Rough figures, taken from calculations and perturbed at random

formula & space group & system & method & remark & result \\
\hline
ZnSe & - & defect pair of a N dopant on a Se site and a Zn vacancy defect & approximate hybrid DFT (HSE06) & N_Se–v_Zn can rearrange into a lower defect & binding energy (positive if they attract) (N_Se(-1) + v_Zn(-1) → N_Se–v_Zn(-2)) 0.07 eV \\
hafnon (HfSiO$_4$) & - & defect pair of a P dopant on a Si site and a Hf vacancy defect & approximate hybrid DFT (HSE06) & P_Si–v_Hf can rearrange into a lower defect; v_Hf(-4) may not be converged & binding energy (positive if they attract) (P_Si(+1) + v_Hf(-4) → P_Si–v_Hf(-3)) 2.35 eV \\
β-Ga$_2$O$_3$ & C2/m, #12 & defect pair of a C dopant on an O site and a Li dopant on a Ga site & approximate hybrid DFT (HSE06) & C_O–Li_Ga(+4) has rearranged away from the named sites & binding energy (positive if they attract) (C_O(+4) + Li_Ga(0) → C_O–Li_Ga(+4)) 7.17 eV \\
ferroelectric orthorhombic HfO$_2$ & - & defect pair of an Y dopant on a Hf site and an Y dopant on a Hf site & approximate hybrid DFT (HSE06) & - & binding energy (positive if they attract) (between neutral defects) 0.29 eV \\